Estimated by a model fitted to DFT

wurtzite AlN, Fe at an Al site next to Lu replacing an Al atom; estimated HSE06; energy gain upon Fe_Al(0) + Lu_Al(0) → Fe_Al–Lu_Al(0): 0.09 eV
α-quartz SiO2, C substituting for Si paired with Nb at a site normally held by Si at nearest-neighbour distance; ML-HSE06 (remark: shallow levels aren't counted); ε(0/-1) above the valence band maximum: 5.6 eV